Learned estimates of DFT results for possibly hypothetical materials (not first-principles results)

Ca23ZnSb8(BiO3)8 (P-1) / ML-r2SCANh / predicted VBM–CBM gap: 1.1 eV
La2ZnAl7 (P-4m2) / ML-DFT-r2SCAN / predicted VBM–CBM gap: 0.0 eV
ScTi2Cu4 (I4/mmm) / ML-DFT-r2SCAN / predicted VBM–CBM gap: 0.0 eV
Rb3Y2H9 (P63/mmc) / ML-DFT-r2SCAN / predicted VBM–CBM gap: 2.8 eV